Calculated results with some random noise added

- monoclinic HfO2, first-neighbour pair formed by Sn on the Hf sublattice and N on the O sublattice: approximate HSE06 (remark: some electrons of N_O–Sn_Hf(-3) may be the host's own) complex binding energy with E_F at the conduction band's bottom -1 eV
- 4H-SiC, complex of an interstitial C atom and the O interstitial at nearest-neighbour separation: approximate HSE06 equilibrium binding energy at the valence band's top 2.56 eV
- diamond cubic Si in Fd-3m, As_Si-Cl_i pair: approximate HSE06 binding energy in the neutral charge state 0.96 eV
- zinc-blende ZnSe, 1NN complex of Al substituting for Zn with Li at a site normally held by Zn: approximate HSE06 pair binding energy (Al_Zn(+1) + Li_Zn(-1) → Al_Zn–Li_Zn(0)) 0.19 eV
- CaF2 in Fm-3m, complex of one H atom in an interstitial position and substitutional La on the Ca site at nearest-neighbour separation: approximate HSE06 (remark: the host may rearrange around La_Ca–H_i(-2); the host may rearrange around La_Ca(-1)) binding energy (positive if they attract) (La_Ca(-1) + H_i(-1) → La_Ca–H_i(-2)) 0 eV
- β-Si3N4, Ti on Si's site next to a vacancy of N: approximate HSE06 binding energy with pair and constituents neutral 2.09 eV
- InGaZnO4 in P2/m, single Hf atom replacing In directly beside a single O vacancy, an ordered alloy: approximate HSE06 binding energy (positive if they attract) (Hf_In(+1) + v_O(0) → Hf_In–v_O(+1)) -0.49 eV
- α-GaN, Cd on Ga's site next to Fe on Ga's site: approximate HSE06 complex binding energy with E_F at mid-gap 0.06 eV
- wurtzite AlN, empty Al lattice site and one Mg atom in place of a host Al atom side by side: approximate HSE06 (remark: Mg_Al–v_Al can rearrange into a lower defect; v_Al can rearrange into a lower defect) binding energy of the complex formed via Mg_Al(-1) + v_Al(-2) → Mg_Al–v_Al(-3) -0.62 eV
- hafnon (HfSiO4), first-neighbour pair formed by the H_i defect and Si on the Hf sublattice: approximate HSE06 charge-conserving binding energy for Si_Hf(+1) + H_i(+1) → Si_Hf–H_i(+2) 0.57 eV
- α-Al2O3, C occupying one O site directly beside Ti on the Al sublattice: approximate HSE06 (remark: C_O–Ti_Al(-3) has rearranged away from the named sites) binding energy for E_F pinned at the conduction band's bottom -1.33 eV
- monoclinic ZrO2, Ga on Zr's site next to Sc on Zr's site: approximate HSE06 (remark: the host may rearrange around Ga_Zr–Sc_Zr(0)) binding energy (positive if they attract) (between neutral defects) 1.14 eV
- rock-salt MgO, Sc substituting for Mg in the first coordination shell of the O vacancy: approximate HSE06 binding energy at E_F = mid-gap -0.5 eV
- alpha-quartz SiO2, interstitial Cu immediately neighbouring S substituting for O: approximate HSE06 (remark: S_O–Cu_i(+2) is lower with its parts further apart; S_O(+2) may not be converged; the host may rearrange around S_O(+2)) binding energy with the Fermi level at the valence band's top -0.77 eV
- rhombohedral LaAlO3, nitrogen on the oxygen site beside a F_O substitution: approximate HSE06 binding energy associated with F_O(+1) + N_O(+3) → F_O–N_O(+4) -0.41 eV
- beta-Ga2O3 in C2/m, nearest-neighbour pair of Zr occupying one Ga site and Cl on the O sublattice: approximate HSE06 equilibrium binding energy at mid-gap -0.76 eV
- zinc-blende GaAs, B on Ga's site next to Sn on Ga's site: approximate HSE06 binding energy, neutral complex from neutral partners -0.26 eV
- rutile GeO2, antimony atom occupying a germanium site beside gallium on the germanium site: approximate HSE06 binding energy (positive if they attract) (Ga_Ge(-1) + Sb_Ge(+1) → Ga_Ge–Sb_Ge(0)) 0.6 eV
- hexagonal La2O3, substitutional Ge on the La site adjacent to a single F atom replacing O: approximate HSE06 association energy for F_O(+1) + Ge_La(+1) → F_O–Ge_La(+2) 0.28 eV
- bixbyite In2O3, one H atom in an interstitial position in the first coordination shell of Si on the In sublattice: approximate HSE06 energy lowering upon pairing, Si_In(+1) + H_i(+1) → Si_In–H_i(+2) 0.23 eV
- zinc-blende CdTe in F-43m, Ag occupying one Cd site as a nearest neighbour of the Cl_Te substitutional defect: approximate HSE06 binding energy for E_F pinned at the valence band's top 0.24 eV